Surrogate-model predictions

| Compound | Symmetry | System | Theory | Result |
|---|---|---|---|---|
| beta-Si3N4 | P63/m | nearest-neighbor pair of a Li_i interstitial and Br substituting for N | estimated HSE06 | neutral complex dissociation energy 1.21 eV |
| α-Al2O3 | R-3c | Fe-on-Al substitution directly beside Cu on the Al sublattice | ML-HSE06 | binding energy of the pair in charge state 0 0.58 eV |
| CuAu-I ordered InGaAs2 | P-4m2 | tin on the gallium site paired with a tungsten atom occupying an indium site, an ordered alloy | ML-HSE06 | pair binding energy for a Fermi level at the conduction band's bottom -0.17 eV |
| 4H-SiC | P63mc | Pt on C's site next to vanadium (V, which isn't a vacancy) on Si's site | ML-HSE06 | binding energy (positive if they attract) (Fermi level at the valence band's top) 0.46 eV |
| Si | - | substitutional Al dopant complexed with the vanadium interstitial | ML-predicted HSE06 | pair binding energy ((Al_Si-vanadiumᵢ) (q = +2) formed from Al_Si (q = -1) + vanadiumᵢ (q = +2) + h⁺, positive = bound) 1.19 eV |
| zinc-blende SiGe | F-43m | Lu_Si substitution beside copper on the silicon site, an ordered alloy | estimated HSE06 | binding energy (positive if they attract) (Cu_Si(0) + Lu_Si(0) → Cu_Si–Lu_Si(0)) 0.47 eV |
| bulk 2H-MoS2 | - | extra Na atom between lattice sites paired with Ge occupying one Mo site at nearest-neighbour distance | surrogate HSE06 | fixed-charge binding energy (q = -1) 1.02 eV |
| bixbyite Sc2O3 | - | Be replacing a Sc atom next to Y on the Sc site | estimated HSE06 | binding energy for Be_Sc(+1) + Y_Sc(0) → Be_Sc–Y_Sc(+1) 0.56 eV |
| cuprite Cu2O | - | Hf_Cu-V_Cu pair | ML-predicted HSE06 | binding energy when E_F lies at the conduction band's bottom 0.51 eV |
| HfO2 | Pca21 | vacancy of O next to interstitial vanadium (V, which isn't a vacancy) | estimated hybrid DFT (HSE06) | complex binding energy (energy cost of separating the pair) for neutral pair from neutral constituents 1.17 eV |
| zircon-type HfSiO4 | - | Cd_Hf-Mn_Si pair | surrogate HSE06 | charge-conserving binding energy for Cd_Hf(-2) + Mn_Si(-1) → Cd_Hf–Mn_Si(-3) -0.33 eV |
| wurtzite GaN | - | nearest-neighbor pair of lithium in place of one gallium atom and gallium replacing a nitrogen atom | ML-predicted HSE06 | binding energy (positive if they attract) (Ga_N(+2) + Li_Ga(-2) → Ga_N–Li_Ga(0)) 3.91 eV |
| MgO | Fm-3m | Hf on Mg's site next to Sn on Mg's site | surrogate HSE06 | Fermi-level-dependent binding energy at the valence band's top -1.74 eV |
| wurtzite AlN | P63mc | Ca_Al-C_i pair | surrogate HSE06 | pair binding energy (Ca_Al(-1) + C_i(0) → Ca_Al–C_i(-1)) 0.63 eV |
| bulk hexagonal BN | - | O replacing a N atom beside Mo replacing a B atom | ML-HSE06 | fixed-charge binding energy for Mo_B(-1) + O_N(+1) → Mo_B–O_N(0) 3.18 eV |
| tetragonal SrTiO3 | - | Re_Ti substitution beside fluorine in place of one oxygen atom | surrogate HSE06 | binding energy (Fermi level at mid-gap) -0.26 eV |
| zinc-blende AlAs | - | Ti_Al-H_i pair | ML-estimated HSE06 | binding energy at E_F = the conduction band's bottom 0.19 eV |
| litharge-type SnO | - | nitrogen at an oxygen site next to an extra, interstitial carbon atom | ML-predicted HSE06 | binding energy in the neutral charge state 1.79 eV |
| zinc-blende InP | - | As_In-Mg_In pair | ML-estimated HSE06 | binding energy (positive if they attract) (Fermi level at the valence band's top) 0.6 eV |
| crystalline InGaZnO4, with Ga and Zn ordered in rows | - | Co interstitial paired with interstitial H | estimated HSE06 | complex binding energy, Co_i(+2) + H_i(+1) → Co_i–H_i(+3) -0.54 eV |
| bixbyite In2O3 | - | selenium at an oxygen site paired with an extra, interstitial chlorine atom | ML-HSE06 | binding energy (positive if they attract) (Fermi level at the host's own trapped hole's level) -1.81 eV |
| diamond-cubic Ge | - | single Bi atom replacing Ge immediately neighbouring a vacancy on the Ge sublattice | ML-predicted HSE06 | binding energy (positive if they attract) (between neutral defects) 1.91 eV |
| wurtzite ZnO | - | N on O's site next to Sn on Zn's site | ML-HSE06 | binding energy, neutral complex from neutral partners 2.73 eV |
| cubic Y2O3 | - | Li on Y's site next to Se on O's site | ML-predicted HSE06 | fixed-charge binding energy (q = -1) 1.98 eV |
| rhombohedral LaAlO3 | - | extra Mn atom between lattice sites as a nearest neighbour of Hf substituting for Al | ML-estimated HSE06 | binding energy (positive if they attract) (Hf_Al(+1) + Mn_i(+3) → Hf_Al–Mn_i(+4)) -0.33 eV |
| Hf0.5Zr0.5O2 in hafnia's polar orthorhombic form, with Hf and Zr in alternate (001) planes | - | substitutional yttrium on the zirconium sublattice next to an extra, interstitial lithium atom | surrogate HSE06 | defect-pair binding energy for Y_Zr(-1) + Li_i(+1) → Y_Zr–Li_i(0) 0.21 eV |
| anatase TiO2 | - | interstitial C next to interstitial Li | ML-estimated HSE06 | binding energy for all-neutral constituents 0.47 eV |
| quartz-type GeO2 | - | La_Ge-Zn_Ge complex | ML-estimated HSE06 | reaction energy gain for La_Ge(+1) + Zn_Ge(0) → La_Ge–Zn_Ge(+1) 2.22 eV |
| Si2N2O | Cmc21 | Cu interstitial beside B replacing a Si atom | estimated HSE06 | pair binding energy for a Fermi level at the valence band's top 0.87 eV |
| monoclinic ZrO2 | - | complex of C replacing a Zr atom and an extra, interstitial Cl atom | ML-HSE06 | association energy for C_Zr(+1) + Cl_i(+1) → C_Zr–Cl_i(+2) 1.34 eV |
| α-quartz SiO2 | - | Na_Si-Be_i complex | surrogate HSE06 | binding energy of the pair in charge state 0 4.54 eV |
| C | Fd-3m | complex of Si on the C sublattice and an extra Fe atom between lattice sites at nearest-neighbour separation | ML-predicted HSE06 | binding energy (positive if they attract) (Si_C(0) + Fe_i(+2) → Si_C–Fe_i(+2)) 0.48 eV |